Surrogate-model predictions

| Formula | Theory | Remark | Interface separation energy [J/m2] |
|---|---|---|---|
| film of magnesium germanide (110) on rubidium chloride (100) | ML-estimated r²SCAN+rVV10 | - | 0.34 |
| film of nickel monoaluminide (110) on RbLaO₂(0001) | ML-estimated r²SCAN+rVV10 | this method failed a lab check: work of separation | 0.45 |
| film of cobalt chromite (110) on germanium nitride (10-10) | ML-estimated r²SCAN+rVV10 | - | 2.26 |
| film of Ta₅Ge₃(101) on tetragonal molybdenum dioxide (101) | ML-estimated r²SCAN+rVV10 | - | 3.32 |